Estimates, from a fitted model

# ML-estimated Debye temperature Θ_D [K]; ML-estimated bulk modulus [GPa]; ML-estimated melting point T_m [K]; ML-estimated room-temperature thermal conductivity [W/(m K)]; ML-estimated highest phonon frequency ω_max [cm⁻¹]
BaPd2P2: 263, 66, 1500, 20.7, 320
Ge2S7: 207, 12.6, 620, 3.26, 486
ClZrTi: 325, 72, 1500, 6.1, 335
Co5B3O12 (space group Ia-3d): 658, 211, 1600, 11.2, 1164
ZnTlInSe3: 167, 28.0, 970, 0.71, 242
Cu2VO3(AsO4): 375, 62, 1200, 2.54, 1037
tetragonal Ti2SiNi2 (space group P4_2/mnm): 497, 177, 1800, 15.0, 433
Ce2PN3: 424, 140, 2000, 4.45, 754